Machine-learning estimates, not calculations

crystal, theory, remark, work of separation [J/m²]
TbHg (100)/barium molybdate (001) interface, ML-predicted r2SCAN+rVV10, this method failed a lab check: work of separation, 1.7
lithium (110)/dihafnium silicide (001) interface, ML-predicted r2SCAN+rVV10, -, 2
α-W (110)/BBO (11-20) interface, ML-predicted r2SCAN+rVV10, this method failed a lab check: work of separation, 1.1
indium (101)/dysprosium dihydride (111) interface, ML-predicted r2SCAN+rVV10, -, 1.4
silver bromide (110)/iridium triarsenide (110) interface, ML-predicted r2SCAN+rVV10, -, 1
Pt3Te4 (0001)/zinc thioaluminate (110) interface, ML-predicted r2SCAN+rVV10, this method failed a lab check: work of separation, 0.3
hafnium dodecaboride (111)/zirconium monotelluride (10-11) interface, ML-predicted r2SCAN+rVV10, -, 3.8
thallium (0001)/vanadium disilicide (0001) interface, ML-predicted r2SCAN+rVV10, "this method has passed no lab check, and failed one on pairs that react", 1.4
BaPd (010)/gold(I) iodide (001) interface, ML-predicted r2SCAN+rVV10, this method failed a lab check: work of separation, 1.3
ruthenium (10-10)/niobium phosphide (101) interface, ML-predicted r2SCAN+rVV10, -, 4.5
Pm-3m TiRu(110) on P63/mmc Tm(0001), ML-predicted r2SCAN+rVV10, -, 3.6
Pt3Ge2 (100)/gallium phosphide (111)B interface, ML-predicted r2SCAN+rVV10, this method failed a lab check: work of separation, 2.3
scandium(III) telluride (001)/gallium arsenide (110) interface, ML-predicted r2SCAN+rVV10, -, 1
TaNi3 (010)/arsenic trisulfide (010) interface, ML-predicted r2SCAN+rVV10, this method failed a lab check: work of separation, 2.6
Pm-3m BaMoO3(100) on Fm-3m CdO(100), ML-predicted r2SCAN+rVV10, this method failed a lab check: work of separation, 1.8
rhenium (0001)/Y3GaO6 (110) interface, ML-predicted r2SCAN+rVV10, this method failed a lab check: work of separation, 1.2